Within ML-r²SCAN, Fe9Al [C2/m] is found to have a formation enthalpy of -0.1 eV per atom.